Calculated results with some random noise added

| formula | symmetry | case | functional | remark | result |
|---|---|---|---|---|---|
| MgO | Fm-3m | pair made of B substituting for Mg and a vacant Mg site (BMg–VMg) | approximate HSE06 | - | binding energy (positive if they attract) (Fermi level at the valence band's top) 0.65 eV |
| hexagonal GaN | - | pair made of Ca substituting for Ga and Sn substituting for Ga (CaGa–SnGa) | approximate HSE06 | - | binding energy (positive if they attract) (between neutral defects) 2.89 eV |
| bixbyite In2O3 | Ia-3 | Ga on In's site next to a vacancy of In | approximate HSE06 | the host may rearrange around Ga_In–v_In(+1) | transition level below conduction band (+1/0) 1.88 eV |
| rutile GeO₂ | - | interstitial Cu (Cuᵢ) diffusion, q = +2, unpaired electrons: 1 | approximate r2SCAN | - | migration barrier (along [0 0 1]) 0.22 eV |
| quartz (O₂Si) | P3₂21 | pair made of C substituting for Si and Ga substituting for Si (CSi–GaSi) | approximate HSE06 | - | transition level below conduction band (0/-1) 5.72 eV |
| β-Ga₂O₃ | C2/m | pair made of Sn substituting for Ga and H at an interstitial site (Sn_Ga–Hᵢ) | approximate HSE06 | - | transition level above valence band (+2/0) 4.1 eV |
| monoclinic HfO2 | P21/c | Ca on Hf's site next to Sn on Hf's site | approximate HSE06 | - | binding energy (positive if they attract) (Ca_Hf(-2) + Sn_Hf(0) → Ca_Hf–Sn_Hf(-2)) -0.16 eV |
| Al2O3 | R-3c | F migration by the vacancy mechanism, corundum, on O's site, paired with a vacancy of O, charge +3 | approximate r2SCAN | The guest and the vacancy have formal charges of one sign, so they may repel, and be kept together only by the definition | migration barrier (in all three dimensions) 1.95 eV |
| zinc-blende InP | F-43m | N on P's site next to a vacancy of P | approximate HSE06 | - | binding energy (positive if they attract) (N_P(0) + v_P(+3) → N_P–v_P(+3)) 0.02 eV |
| rutile (O₂Ti) | - | pair made of F substituting for O and a vacant Ti site (FO–VTi) | approximate HSE06 | sensitive to the host's soft mode; F_O–v_Ti(+2) can rearrange into a lower defect; the host may rearrange around F_O–v_Ti(+2); a lower state of F_O–v_Ti(+2) may be missing; F_O–v_Ti can rearrange into a lower defect; the host may rearrange around v_Ti(0) | binding energy (positive if they attract) (F_O(+1) + v_Ti(0) + h⁺ → F_O–v_Ti(+2)) 1.1 eV |
| beta-N₄Si₃ | - | pair made of Si on the N site and Si on the N site (SiN–SiN) | approximate HSE06 | - | binding energy (positive if they attract) (between neutral defects) 4.85 eV |
| GaInO₄Zn | P2/m | pair made of W substituting for In and a vacant In site (WIn–VIn), compositionally ordered alloy | approximate HSE06 | - | binding energy (positive if they attract) (Fermi level at the conduction band's bottom) 2.13 eV |
| Cu2O | Pn-3m | Cl on O's site next to Zn on Cu's site | approximate HSE06 | - | transition level above valence band (+1/0) 0.16 eV |
| diamond cubic Si | Fd-3m | Au on Si's site next to Ge on Si's site | approximate HSE06 | - | transition level below conduction band (+1/0) 1.12 eV |
| monoclinic ZrO2 | P21/c | Mg on Zr's site next to Ti on Zr's site | approximate HSE06 | - | binding energy (positive if they attract) (Fermi level at the conduction band's bottom) -0.17 eV |
| HfO₄Si | I4₁/amd | vacant Hf site (VHf) | approximate HSE06 | v_Hf(-4) may not be converged | transition level below conduction band (-2/-4) 5.3 eV |